ML-r2SCAN+rVV10 with HSE06 band edges gives a niobium nitride (10-10) [P-6m2] contact on HZO(110) [P-1] [baddeleyite (110)] (remark: this method failed a lab check) an n-SBH of 2.48 eV.

ML-r2SCAN+rVV10 with HSE06 band edges predicts that an ErMg(100) [Pm-3m] contact on lanthanum copper oxyselenide (102) [P4/nmm] (remark: this method failed a lab check; 4f levels left out) has an n-SBH of 0.79 eV.

ML-r2SCAN+rVV10 with HSE06 band edges gives a scandium digermanide (010) [Cmcm] contact on radium fluoride (111) [Fm-3m] (remark: this method failed a lab check) an n-SBH of 1.35 eV.

ML-r2SCAN+rVV10 with HSE06 band edges gives a zirconium monosilicide (010) [Cmcm] contact on ZrCoBi(100) [F-43m] (remark: this method failed a lab check) an n-SBH of 0.45 eV.

ML-r2SCAN+rVV10 with HSE06 band edges predicts that a Co2FeAl(100) [Fm-3m] contact on potassium triselenide (110) [Cmc21], fit 3 (remark: this method failed a lab check) has an n-SBH of 1.00 eV.

ML-r2SCAN+rVV10 with HSE06 band edges gives an aluminum(110) [Fm-3m] contact on barium magnesium fluoride (010) [Cmc21] (remark: this method failed a lab check) an n-SBH of 2.04 eV.

ML-r2SCAN+rVV10 with HSE06 band edges predicts that Im-3m Nb(100) on P3121 Te(10-10) (remark: this method failed a lab check) has an n-SBH of 0.41 eV.

ML-r2SCAN+rVV10 with HSE06 band edges gives Pm-3m NbRh3(100) on P63/mmc LaSeF(0001) (remark: this method failed a lab check) an n-SBH of 0.22 eV.

ML-r2SCAN+rVV10 with HSE06 band edges gives a hafnium tritelluride (001) [P21/m] contact on SrGa4O7(100) [C2/c] (remark: this method failed a lab check) an n-SBH of 2.38 eV.

ML-r2SCAN+rVV10 with HSE06 band edges gives an AuZn(110) [Pm-3m] contact on magnesium chloride (0001) [P-3m1] (remark: this method failed a lab check) an n-SBH of 2.52 eV.

ML-r2SCAN+rVV10 with HSE06 band edges predicts that a molybdenum dioxide (100) [P42/mnm] contact on silver selenate (011) [Fddd] (remark: this method failed a lab check) has an n-SBH of 0.41 eV.

ML-r2SCAN+rVV10 with HSE06 band edges predicts that Fd-3m ScNi2(110) on R-3 ZnPdF6(0001) (remark: this method failed a lab check) has an n-SBH of 0.45 eV.

ML-r2SCAN+rVV10 with HSE06 band edges predicts that a Pm(0001) [P63/mmc] contact on yttrium oxyfluoride (0001) [R-3m] (remark: this method failed a lab check; 4f levels left out) has an n-SBH of 1.33 eV.

ML-r2SCAN+rVV10 with HSE06 band edges gives P6/mmm NbB2(0001) on Cmc21 Si2N2O(110), fit 2 (remark: this method failed a lab check) an n-SBH of 3.44 eV.

ML-r2SCAN+rVV10 with HSE06 band edges gives a zirconium nitride (100) [Fm-3m] contact on magnesium phosphide (110) [Ia-3] (remark: this method failed a lab check) an n-SBH of 0.31 eV.

ML-r2SCAN+rVV10 with HSE06 band edges gives a neodymium monotelluride (100) [Fm-3m] contact on NaTmS2(10-14) [R-3m] (remark: this method failed a lab check; 4f levels left out) an n-SBH of 0.37 eV.

ML-r2SCAN+rVV10 with HSE06 band edges gives I4/m Nb5Te4(100) on P63/mmc LiO(10-10), fit 3 (remark: this method failed a lab check) an n-SBH of 3.10 eV.

ML-r2SCAN+rVV10 with HSE06 band edges gives a SmRh(110) [Pm-3m] contact on gadolinium scandate (100) [Pnma] (remark: this method failed a lab check; 4f levels left out) an n-SBH of 2.15 eV.

ML-r2SCAN+rVV10 with HSE06 band edges gives a Nb3B2(110) [P4/mbm] contact on yttrium orthosilicate (10-1) [C2/c] (remark: this method failed a lab check) an n-SBH of 1.72 eV.

ML-r2SCAN+rVV10 with HSE06 band edges predicts that a NbRu(101) [P4/mmm] contact on magnesium oxide (100) [Fm-3m] (remark: this method failed a lab check) has an n-SBH of 2.62 eV.

ML-r2SCAN+rVV10 with HSE06 band edges predicts that a TbHg(111) [Pm-3m] contact on zinc aluminate (110) [Fd-3m] (remark: this method failed a lab check; 4f levels left out) has an n-SBH of 1.88 eV.

ML-r2SCAN+rVV10 with HSE06 band edges predicts that P63/mmc Ti2GaC(0001) on Fm-3m LiF(100) (remark: this method failed a lab check) has an n-SBH of 4.51 eV.

ML-r2SCAN+rVV10 with HSE06 band edges gives a SrMg(110) [Pm-3m] contact on boron nitride (110) [F-43m] (remark: this method failed a lab check) an n-SBH of 2.17 eV.

ML-r2SCAN+rVV10 with HSE06 band edges predicts that a Ni3Ge(111) [Pm-3m] contact on boron nitride (0001) [P63/mmc], fit 2 (remark: this method failed a lab check) has an n-SBH of 2.91 eV.

ML-r2SCAN+rVV10 with HSE06 band edges predicts that a rhodium monotelluride (10-10) [P63/mmc] contact on bismuth diselenide (100) [C2/m] (remark: this method failed a lab check) has an n-SBH of 0.45 eV.

ML-r2SCAN+rVV10 with HSE06 band edges predicts that a FeCo(110) [Pm-3m] contact on MgAs4(100) [P41212] (remark: this method failed a lab check) has an n-SBH of 1.00 eV.

ML-r2SCAN+rVV10 with HSE06 band edges predicts that a VNi3(101) [I4/mmm] contact on barium peroxide (001) [I4/mmm] (remark: this method failed a lab check) has an n-SBH of 2.18 eV.

ML-r2SCAN+rVV10 with HSE06 band edges predicts that a molybdenum(110) [Im-3m] contact on cobalt(II,III) oxide (100) [Fd-3m] (remark: this method failed a lab check) has an n-SBH of 1.40 eV.

ML-r2SCAN+rVV10 with HSE06 band edges gives a thorium monoselenide (100) [Fm-3m] contact on barium selenide (100) [Fm-3m] (remark: this method failed a lab check) an n-SBH of 0.08 eV.

ML-r2SCAN+rVV10 with HSE06 band edges gives a tantalum(100) [Im-3m] contact on tellurium trioxide (10-11) [R-3c] (remark: this method failed a lab check) an n-SBH of -0.34 eV.

ML-r2SCAN+rVV10 with HSE06 band edges gives a ZrRu(111) [Pm-3m] contact on bismuth germanate (110) [I-43d] (remark: this method failed a lab check) an n-SBH of 1.52 eV.

ML-r2SCAN+rVV10 with HSE06 band edges predicts that a cobalt digermanide (201) [Cmce] contact on tin selenide (100) [Pnma] (remark: this method failed a lab check) has an n-SBH of 0.44 eV.